Crystal & Symmetry & Functional & Spectral reflectance R(λ) at 550 nm [%] \\
\hline
Cu$_5$As$_8$Pt$_4$Au$_4$ & I4/mmm & ML-DFT-r2SCAN & 56.0 \\
Ni$_2$PtAl$_3$ & P4/mmm & ML-DFT-r2SCAN & 36.5 \\
LaZn$_6$In$_6$ & Immm & ML-DFT-r2SCAN & 78.0 \\
NbIr$_3$Si$_7$ & R-3c & ML-DFT-r2SCAN & 46.6 \\